Compound & Symmetry & Method & ε$_{s}$ \\
\hline
yttrium hydroxysulfate (Y(SO$_{4}$)(OH)) & Cmcm & ML-r2SCAN and HSE06 & 8.0 \\
La1 O2 Tl1 & R$\bar{3}$m & ML-r2SCAN and r2SCAN+rVV10 & 31.1 \\
Mg4 O3 Sr2 Te3 & Pmm2 & ML-r2SCAN0 & 11.4 \\
Ca(HSeO$_{3}$)$_{2}$·4H$_{2}$O & C2/c & ML-r2SCAN and r2SCAN+rVV10 & 5.51 \\